Task: estimate the ML-DFT-PBEsol result for Ca3Fe3Si2 (space group Pnma).
Answer: bulk resistivity at room temperature 143 micro-ohm cm

Task: estimate the ML-r²SCAN+D3 result for melt-quenched amorphous gallium-platinum-tellurium-sulfur (13 at.% Ga, 5 at.% Pt, 59 at.% Te and 23 at.% S) (remark: a learned potential made the glass).
Answer: formation energy -0.18 eV per atom

Task: estimate the ML-DFT-r2SCAN result for an In2Li2S6Si(001) slab (space group #9).
Answer: ionization energy 6.12 eV

Q: What does ML-r²SCAN+rVV10 give for H4Mg3O9Sn2 (space group #157)?
A: The hole mass is 4.1 m_e.